Values estimated by a neural network for real and hypothetical materials.

crystal  method  remark  electron barrier [eV]
InGaAs2(110) contacted by VIr  ML-r2SCAN with HSE06 band edges  this method failed a lab check  -0.11
InAlP2(110) contacted by Zr3Ir  ML-r2SCAN with HSE06 band edges  this method failed a lab check  0.90
PdGe on AlGaN2(10-10)  ML-r2SCAN with HSE06 band edges  this method failed a lab check  2.04
V3Pd on c-BN(110)  ML-r2SCAN with HSE06 band edges  this method failed a lab check  3.07